Ca2SiMn2O8 (ML-estimated heat of formation: -2.83 eV/atom)